Output of a DFT surrogate for possibly hypothetical materials (not first-principles results).

With ML-DFT (r2SCAN), we obtain for a dilute Si dopant in Sn in Fd-3m, cubic a ΔH_sol (elemental solute reference) of 0.7 eV. With ML-DFT (r2SCAN), we obtain for Al8 Cd1 Mg1 O14 in Pmn21, orthorhombic an estimated band-gap energy of 4.0 eV. Calculations on an YInO3/PbTiO3 heterostructure, strained to SrSnO3 (001) with an ML model of a dielectric-dependent hybrid + SOC (remark: this method failed a lab check) yield a ΔEc (PbTiO3 relative to YInO3) of -1.5 eV. With ML-r2SCAN+rVV10, we obtain for a (110)-oriented surface of As2 Be1 Si2 in I-4m2, tetragonal an E_surf of 1.2 J/m2. With ML-DFT (r2SCAN), we obtain for Al1 Co8 Fe4 Pt3 in R-3m, rhombohedral a shear modulus of 92 GPa. Calculations on the NbN(100)/1L WSSe (Se side down) junction with ML-r2SCAN+rVV10 yield an unrelaxed separation energy per unit area of 0.8 J/m2. Calculations on Na migration by the interstitial mechanism in Na2TaNbO6 in R3 (charge: 1, path: the easiest) with ML-r2SCAN on a learned potential's paths yield a barrier height for migration of 0.5 eV. Calculations on a (123)-oriented surface of Ba3 La5 Pd6 in Immm, orthorhombic with ML-DFT (r2SCAN) yield an E_surf of 0.6 J/m2.